Surrogate-model predictions

tetragonal rubidium protactinium chloride (Rb2PaCl6) (space group No. 136) / ML-r2SCAN+rVV10 shifted to the HSE06 gap / ordinary refractive index at 589 nm 1.6
InNaSeS3 (space group P-3m1) / ML-r2SCAN shifted to the HSE06 gap / ordinary refractive index at 589 nm 2.9
trigonal VSi2B2O8 (space group No. 147) / ML-r2SCAN+U shifted to the HSE06 gap / ordinary refractive index at 589 nm 1.7
trigonal Ca3Te2S (space group No. 164) / ML-r2SCAN+rVV10 shifted to the HSE06 gap / ordinary refractive index at 589 nm 2.5
rhombohedral BaRa2Se3F18 (space group No. 166) / ML-r2SCAN shifted to the HSE06 gap / ordinary refractive index at 589 nm 1.7
CsIO4 (space group I41/amd) / ML-r2SCAN shifted to the HSE06 gap / ordinary refractive index at 589 nm 1.7
tetragonal copper cobalt bismuth oxide (CuCoBiO4) (space group No. 91) / ML-r2SCAN+U shifted to the HSE06 gap / ordinary refractive index at 589 nm 2.9
tetragonal Ba6Ga2N6H3F (space group No. 129) / ML-r2SCAN shifted to the HSE06 gap / ordinary refractive index at 589 nm 2.4
trigonal cesium potassium sodium antimonide (CsK3Na2Sb2) (space group No. 156) / ML-r2SCAN+rVV10 shifted to the HSE06 gap / ordinary refractive index at 589 nm 3.4
rhombohedral cesium sodium aluminum hydride (Cs2NaAlH6) (space group No. 166) / ML-r2SCAN shifted to the HSE06 gap / ordinary refractive index at 589 nm 1.8
trigonal cesium lithium erbium chloride (Cs2LiErCl6) (space group No. 164) / ML-r2SCAN+rVV10 shifted to the HSE06 gap / ordinary refractive index at 589 nm 1.7
LiBaSbF6 (space group P312) / ML-r2SCAN+rVV10 shifted to the HSE06 gap / ordinary refractive index at 589 nm 1.6